Estimated by a model fitted to DFT

* wurtzite AlN (P63mc), N monovacancy adjacent to Sn on the Al sublattice: surrogate HSE06 reaction energy gain for Sn_Al(-1) + v_N(-2) → Sn_Al–v_N(-3) 2.97 eV
* WS2, interstitial Sn atom carrying total charge +2, bulk 2H: ML-r2SCAN diffusion barrier 1.44 eV
* GeO2 (P3121), silver migration by the interstitial mechanism, α-quartz, charge +2: ML-predicted r2SCAN rate-limiting migration barrier 0.23 eV
* 2H-WSe2 (P63/mmc), Sn at a site normally held by W adjacent to Be substituting for W: ML-HSE06 (remark: shallow levels aren't counted) thermodynamic charge transition level (0/-1) from the valence band 0.33 eV
* alpha-SnO (P4/nmm), nearest-neighbor pair of Lu replacing a Sn atom and C in place of one O atom: estimated HSE06 association energy for C_O(+4) + Lu_Sn(-1) + 2 h⁺ → C_O–Lu_Sn(+5) 1.73 eV
* zinc-blende SiGe, boron on the silicon site next to phosphorus on the silicon site, an ordered alloy: estimated HSE06 binding energy with the Fermi level at mid-gap 0.28 eV
* HfSiO4 (I41/amd), S migration by the interstitial mechanism, zircon-type, charge 0: ML-estimated HSE06 migration enthalpy 0.58 eV
* wurtzite GaN (P63mc), nearest-neighbor pair of interstitial C and F at a N site: ML-HSE06 Fermi-level-dependent binding energy at mid-gap 0.72 eV
* rhombohedral LaAlO3, complex of a Fe interstitial and a Mn interstitial: ML-HSE06 (remark: shallow levels aren't counted) CBM-referenced depth of ε(0/-1) 0.43 eV
* cubic Y2O3 (Ia-3), P at an Y site paired with a Ni interstitial: ML-estimated HSE06 (remark: shallow levels aren't counted) +3/+2 thermodynamic level (from VBM) 2.27 eV
* theta-Al2O3, I on O's site next to interstitial Cu: ML-HSE06 complex binding energy for total charge +4 -1.03 eV
* hexagonal La2O3 (P-3m1), nearest-neighbour configuration of Ge at a site normally held by La and Sn at a site normally held by La: ML-predicted HSE06 binding energy for E_F pinned at mid-gap 0.32 eV
* rock-salt MgO, complex of a Nb_Mg substitution and a Cl atom at an interstitial site: surrogate HSE06 (remark: shallow levels aren't counted) (+2/+1) level measured from the valence band maximum 3.39 eV
* Cu2O (Pn-3m), Cl_O-Si_Cu pair: ML-estimated HSE06 (remark: shallow levels aren't counted) location of ε(+1/0) above the valence band edge 0.42 eV
* β-Si3N4, Zr atom occupying a Si site beside an In atom occupying a Si site: estimated HSE06 complex binding energy, In_Si(+1) + Zr_Si(0) → In_Si–Zr_Si(+1) 0.16 eV
* HfO2 (Pca21), Cd-on-Hf substitution and one Be atom in an interstitial position side by side: ML-HSE06 binding energy (positive if they attract) (Cd_Hf(-2) + Be_i(+2) → Cd_Hf–Be_i(0)) 1.45 eV